Neural-network predictions

When monoclinic InY3Li4O9 in Cc, #9 is calculated with ML-HSE, the below-gap reflectance is 0.088.